Estimates, from a fitted model

Similarly, the ML-estimated fundamental band gap of Er2AlSe2BrCl4 is 2.82 eV.
Datasheet — K6RbAg12SbS11
ML-estimated band-gap energy ........ 2.03 eV
Y4Te3Se4 features an ML-estimated band-gap energy of 1.22 eV.
RbCs6Se3I19 is characterized by an ML-estimated band gap of 1.52 eV.
BeK2Ge3Se8 is characterized by an ML-estimated band gap of 2.10 electron volts.
The ML-estimated energy gap of Ti0.3Hf0.7O2 is usually quoted as 4.14 eV.
NbTl3Te4 is characterized by a room-temperature ML-estimated bandgap of 0.96 electron volts.
Answer: the room-temperature ML-estimated energy gap of BiGaSm4S9 is 2.90 eV.
We note that SnRbICl2 (space group #221) has an ML-estimated bandgap of 2.23 eV.
As for ZnLi2S2, its ML-estimated bandgap is 3.93 electron-volts.
As a reference point, CrSO5 has an ML-estimated E_g of 3.28 eV.
By comparison, the ML-estimated band gap of Al0.96Mn0.04VO4 is 3.25 electronvolts.